Neither calculated nor measured, every value below is a machine-learned model's estimate of what the named method would find. Some random noise has been added.

Question: For TiN(001) on YTaO4(010) (M′-fergusonite structure) with N at a dose of 2.5e14 cm^-2 where the two meet (remark: not checked against measurements), what is the relaxed work of adhesion in surrogate r2SCAN? Answer: 0.9 J/m2.
Property: work of separation (relaxed, with the impurity staying on whichever surface gives the lower energy); system: a film of Pt(001) on wolframite-type InTaO4(010) with an amount of B equivalent to 1.00 ML at the interface (remark: not checked against measurements); surrogate r2SCAN value: 2.0 J/m².
The segregation energy per atom (most stable interface position minus a position inside the semiconductor) that surrogate r2SCAN assigns to interstitial Sc at the interface of SiGe(110) with an overlayer of TaB2 (remark: an idealized interface) is about -1.89 eV.
If you need the interstitial-to-cluster binding energy for the Pt_i defect held at the Sn2V cluster in Ge (Fd-3m) (remark: all defects neutral), surrogate HSE06 gives 3.2 eV.
Based on surrogate HSE06, the pairing energy (isolated neutral defects minus neutral pair, positive if bound) for the nearest-neighbour configuration of substitutional Si on the N site and an extra vanadium atom between lattice sites in cubic BN is estimated at 4.8 eV.
Q: What is the surrogate r2SCAN+rVV10 interfacial work of separation (both surfaces relaxed, impurity retained by the one that binds it more strongly) for Sr-ended SrMoO3(001) (cubic perovskite structure) coated with Cu(001), with an amount of C equivalent to 0.15 ML at the boundary (remark: this method has passed no lab check, and failed one on pairs that react)? A: 1.3 J/m2.
Q: What is the surrogate HSE06 pair stabilization energy (energy saved by combining two neutral defects into a neutral complex) for a substitutional Br atom with the Cl-on-Ge substitution as its nearest neighbour in germanium? A: 2.3 eV.
Q: What is the surrogate r2SCAN+rVV10 work of separation for the TiN(001)/HfSi(111) (FeB structure) junction incorporating N at a dose of 9.3e14 cm^-2 (remark: this method has passed no lab check, and failed one on pairs that react)? A: about 0.28 J/m2.
Checked the surrogate HSE06 interstitial trapping energy for one Fe atom in an interstitial position bound to a vacant site bordered by two Ga in substitutional positions in germanium (remark: all defects neutral) and got about 3.27 eV.
With exchange and correlation described by surrogate r2SCAN+rVV10, the work of separation after relaxation for an interface holding an amount of S equivalent to 0.38 ML between TiN(001) and Ta3N5(110) (pseudobrookite structure) (remark: this method failed its lab check) is about 0.7 J/m².
For a defect pair in tetragonal SrTiO3 with substitutional Mg on the Sr site next to N on the O sublattice, the neutral-pair binding energy (positive when the pair is more stable than its separate neutral parts) expected from surrogate HSE06 is 0.49 eV.
Within the surrogate r2SCAN approximation, the relaxed work of adhesion for Co(0001) in contact with Al-ended V2AlC(0001) (211 MAX structure) across an interface containing 1.2e15 atoms/cm² of H (remark: not checked against measurements) takes the value 2.9 J/m².
